Estimates from a network trained on simulations for known or invented materials (not calculations).

When a film of Co₂Al₉(101) [P2₁/c] on MoO₂(100) [P4₂/mnm], fit 2 is calculated with ML-r²SCAN+rVV10, the contact potential is -2.06 eV.

When tetragonal U(PO₄)Br [#132] is calculated with ML-r²SCAN+U and HSE06, the electronic polarisability is 13.1 Å³ per formula unit.